Estimates, from a fitted model

Columns: ML-estimated second-order elastic constant C13 [GPa]; ML-estimated melting point T_m [kelvin]; ML-estimated average atomic volume [Å³]
caesium ozonide = 7.1, 573, 21.4
TbIn5S (space group P4/mmm) = 36.7, 1024, 24.5
Al0.24Sc0.76N = 108, 2765, 10.68
Rh2Ni2YC = 131, 1543, 13.41
NiAgAsO4 = 79, 1258, 12.04
Ti0.0916Nb0.8244B2 = 171, 3223, 8.97
RhYSi5 = 71, 1492, 16.77
selenium monoxide = 9.5, 496, 18.76
MgBrF (space group #129) = 19.4, 1118, 18.61
Hf3Ca2 = 27.4, 1496, 28.4
LiSb2 = 22.6, 754, 25.4
RuEu2O4 = 96, 1910, 13.30
BPd = 188, 1525, 10.32
CoSrIF4 = 30.7, 978, 18.03
Ba3O2Se = 29.9, 1891, 26.2
In4CdTe7 = 18.9, 1025, 34.5